Machine-learning estimates for materials that may not exist (not first-principles results):

Calculations on Ga₂MgO₆Te (P1, triclinic) with ML-r²SCAN yield a high-frequency dielectric constant of 4.2.

Calculations on Na₂Zn(TeO₄)₂·2H₂O (P2₁/c, monoclinic) with ML-r2SCAN+U and HSE06 yield a high-frequency dielectric constant of 2.9.

With ML-r²SCAN, we obtain for ILa₂O₄SeTa (P3̄m1, trigonal) an ε_elec from r2SCAN of 5.4.

Calculations on Ca₂N₃RbSi (P2₁/c, monoclinic) with ML-HSE yield a high-frequency dielectric constant of 4.3.